The numbers that follow are not calculations or measurements: all are machine-learned estimates of what the specified method would give. Some random noise has been added.

If you need the relaxed work of separation (impurity left on the energetically preferred surface) for NiAl(110) deposited over 8.2e14 atoms/cm² of Mn on WSi-ended W5Si3(110) (W5Si3 structure) (remark: not checked against measurements), ML-r2SCAN gives 3.14 J/m2.
The ML-r2SCAN number for the relaxed work of adhesion of the Co(0001)/fluorite-type CaF2(111) stack with 9.2 O atoms per square nanometre between the layers (remark: not checked against measurements) is 0.0 J/m2.
For Al3Sc(111) bonded to TiSi(001) (FeB structure) with O at 0.60 monolayer coverage in between (remark: not checked against measurements), the work of separation after relaxation at the ML-r2SCAN level of theory is 0.78 J/m2.
Going by ML-r2SCAN, the work of separation for Ir(111) deposited over O impurities at 1.2e15 cm⁻² on Sr-ended SrHfO3(010) (orthorhombic perovskite structure) (remark: not checked against measurements) should be about 0.8 J/m².
Within the ML-r2SCAN approximation, the relaxed work of separation (cost per unit area of detaching the film, with the impurity on the more favourable face) for NiAl(110) deposited over an amount of Cl equivalent to 0.25 ML on antifluorite-type Li2O(110) (remark: not checked against measurements) takes the value 0.32 J/m².
For Sr-ended orthorhombic perovskite-type SrHfO3(010) coated with Ag(001), with an amount of B equivalent to 0.67 ML at the boundary (remark: not checked against measurements), the relaxed interfacial work of separation at the ML-r2SCAN level of theory is 2.0 J/m2.
Using ML-r2SCAN, we find that the interfacial work of separation (both surfaces relaxed, impurity retained by the one that binds it more strongly) for Ta-ended tungsten carbide-type TaN(0001) coated with W(110), with Cl at a coverage of 0.86 ML at the boundary (remark: not checked against measurements) is 1.0 J/m2.
For Tl(0001) on NbB(111) (CrB structure) with 9.7e14 atoms/cm² of Cl trapped beneath the film (remark: this method has passed no lab check, and failed one on pairs that react), the relaxed work of adhesion expected from ML-r2SCAN+rVV10 is 0.6 J/m².
Here the work of separation (relaxed separated slabs minus the joined interface, per unit area, with the impurity on its preferred side) for a film of TiN(001) on NiGe(210) (MnP structure) with 5.0e14 atoms/cm² of Ti at the interface (remark: this method has passed no lab check, and failed one on pairs that react) is given by ML-r2SCAN+rVV10 as 2.1 J/m².
Within the ML-r2SCAN approximation, the relaxed interfacial work of separation for Ni(001) deposited over S at a coverage of 0.25 ML on TaN(001) (rock salt structure) (remark: not checked against measurements) takes the value about 1.8 J/m².
The table lists the ML-r2SCAN work of adhesion (energy per area to part the interface into relaxed surfaces, leaving the impurity where the energy is lower) for MoO2(010) (tugarinovite structure) coated with Re(0001), with an amount of S equivalent to 0.38 ML at the boundary (remark: not checked against measurements) as about 0.23 J/m².
What does ML-r2SCAN give for the relaxed interfacial work of separation of Ag(001) on Ta-ended CuAl2-type Ta2B(001) with S at a coverage of 2/3 ML trapped beneath the film (remark: not checked against measurements)? 0.6 J/m2.
The ML-r2SCAN+rVV10 number for the relaxed separation work (lower of the values for leaving the impurity on the film or on the substrate) of an overlayer of Cu(111) on Sr-ended orthorhombic perovskite-type SrZrO3(101) with 4.5e14 atoms/cm² of O at the buried interface (remark: this method failed a lab check: a work of adhesion's change between two substrates) is 1.3 J/m2.
In this work, the relaxed work of adhesion for the Au(001)/NaCl(001) (rock salt structure) junction incorporating 6.5 Cl atoms per square nanometre (remark: this method failed a lab check: a work of adhesion's change between two substrates) at the ML-r2SCAN+rVV10 level is about 0.6 J/m².
Here the work of adhesion (energy per area to part the interface into relaxed surfaces, leaving the impurity where the energy is lower) for the Ir(111)/β-YF3-type YF3(111) junction incorporating a sheet density of 7.6e14 Si atoms per cm² (remark: this method failed a lab check: a work of adhesion's change between two substrates) is given by ML-r2SCAN+rVV10 as about 0.7 J/m2.
The table lists the ML-r2SCAN+rVV10 relaxed interfacial work of separation for the interface between Os(0001) and C-ended tungsten carbide-type WC(0001) containing 3/4 ML of B (remark: this method has passed no lab check, and failed one on pairs that react) as 3.1 J/m².
Within the ML-r2SCAN approximation, the work of adhesion (energy per area to part the interface into relaxed surfaces, leaving the impurity where the energy is lower) for TiN(001) on Hf-ended aluminium diboride-type HfB2(0001) with 7.8 H atoms per square nanometre trapped beneath the film (remark: not checked against measurements) takes the value 1.04 J/m².
ML-r2SCAN puts the interfacial work of separation (both surfaces relaxed, impurity retained by the one that binds it more strongly) for the TiAl(101)/Pd-ended delafossite-type PdCoO2(0001) boundary decorated with C at a coverage of 0.30 ML (remark: not checked against measurements) at about 4.3 J/m2.
